Approximate values from a learned model for possibly hypothetical materials (not first-principles results):

compound, space group, method, remark, lower limit of lattice thermal conductivity [W/mK]
Mn2YCaO6, Pmn21, ML-r2SCAN+U, "probably metallic, and in good metals electrons carry most of the heat", 1.75
Bi2LiErSe6, P-31c, ML-r2SCAN+rVV10, -, 0.392
YTlSe2, R-3m, ML-r2SCAN+rVV10, -, 0.452
NbMgB4, P6/mmm, ML-r2SCAN meta-GGA, "probably metallic, and in good metals electrons carry most of the heat", 2.78
La3NTe, Cmcm, ML-r2SCAN meta-GGA, "probably metallic, and in good metals electrons carry most of the heat", 0.514
Hf2PtSn6, Cmmm, ML-r2SCAN meta-GGA, "probably metallic, and in good metals electrons carry most of the heat", 0.549
FeMn6Te2, P-62m, ML-r2SCAN meta-GGA, "probably metallic, and in good metals electrons carry most of the heat", 0.682
Sr18H28Cl4N4O10Mo2Zn, P-1, ML-r2SCAN+rVV10, -, 0.83
ordered GdSI0.5Br0.5, P4/nmm, ML-r2SCAN meta-GGA, -, 0.411
Al3NiBi, Pnma, ML-r2SCAN meta-GGA, "probably metallic, and in good metals electrons carry most of the heat", 0.816
Zr2NbPd, P4/mmm, ML-r2SCAN meta-GGA, "probably metallic, and in good metals electrons carry most of the heat", 0.703
Pt6BAs2, P-62m, ML-r2SCAN meta-GGA, "probably metallic, and in good metals electrons carry most of the heat", 0.596
Fe3Ru3B2, P21, ML-r2SCAN meta-GGA, "probably metallic, and in good metals electrons carry most of the heat", 1.49
SrPt3Ta, P4mm, ML-r2SCAN meta-GGA, "probably metallic, and in good metals electrons carry most of the heat", 0.582
PaMgO3, Pnma, ML-r2SCAN meta-GGA, -, 1.24
Fe4Zr2SrSb2, P6/mmm, ML-r2SCAN meta-GGA, "probably metallic, and in good metals electrons carry most of the heat", 0.734
Ta3AsP6O24, R3, ML-r2SCAN meta-GGA, -, 1.05
YSbS, I4/mmm, ML-r2SCAN meta-GGA, "probably metallic, and in good metals electrons carry most of the heat", 0.722
BaMn2In3, Cmcm, ML-r2SCAN meta-GGA, "probably metallic, and in good metals electrons carry most of the heat", 0.508
HfCoGa4, P4mm, ML-r2SCAN meta-GGA, "probably metallic, and in good metals electrons carry most of the heat", 0.89
TiMnZnS4, Imma, ML-r2SCAN meta-GGA, "probably metallic, and in good metals electrons carry most of the heat", 0.91
RhIr2Fe6Y3, Pm, ML-r2SCAN meta-GGA, "probably metallic, and in good metals electrons carry most of the heat", 0.817
In4Pd3MnCa2, P-4m2, ML-r2SCAN meta-GGA, "probably metallic, and in good metals electrons carry most of the heat", 0.448
Al2IrRhLa, P4/nmm, ML-r2SCAN meta-GGA, "probably metallic, and in good metals electrons carry most of the heat", 0.711
In2Ti, Fd-3m, ML-r2SCAN meta-GGA, "probably metallic, and in good metals electrons carry most of the heat", 0.683
Ag2Ca6La, C2/m, ML-r2SCAN meta-GGA, "probably metallic, and in good metals electrons carry most of the heat", 0.373
Au2Cu4In3, C2/m, ML-r2SCAN meta-GGA, "probably metallic, and in good metals electrons carry most of the heat", 0.582
MnPbGeO4, P-1, ML-r2SCAN+U, -, 0.730
LiSrSi, P4/nmm, ML-r2SCAN meta-GGA, "probably metallic, and in good metals electrons carry most of the heat", 0.709
Sc2Rh4Ba, P42/mnm, ML-r2SCAN meta-GGA, "probably metallic, and in good metals electrons carry most of the heat", 0.658
ZnBaMg30O32, P4/mmm, ML-r2SCAN meta-GGA, -, 2.52
Hf6Pd7Pt16, Fm-3m, ML-r2SCAN meta-GGA, "probably metallic, and in good metals electrons carry most of the heat", 0.748